Machine-learning estimates, not calculations

Compound	Case	Theory	Result
diamond cubic Si	complex of barium replacing a silicon atom and tellurium at a silicon site	ML-estimated HSE06	binding energy for Ba_Si(0) + Te_Si(+2) → Ba_Si–Te_Si(+2) 1.3 eV
β-Si3N4	Ta_i^+3	ML-estimated r2SCAN	diffusion barrier 0.97 eV